Surrogate-model predictions for possibly hypothetical materials.

ML-r2SCAN gives AlGaN2(000-1) contacted by HfNi2Si2 a γ_int of 0.34 J m-2. ML-r2SCAN predicts that Si(111) contacted by VP4, with segregated C has a γ_int of 1.16 J m-2.